Neural-network predictions for materials that may not exist (not first-principles results).

We ran ML-DFT-r2SCAN on tetragonal Au₄Ga₃Mn₄SrTl (space group No. 139) and found that its optical reflectivity R at 450 nm is 54.7 %.
We ran ML-DFT-r2SCAN on tetragonal Ba₄KCa₅ intermetallic (space group No. 123) and found that its optical reflectivity R at 450 nm is 50.9 %.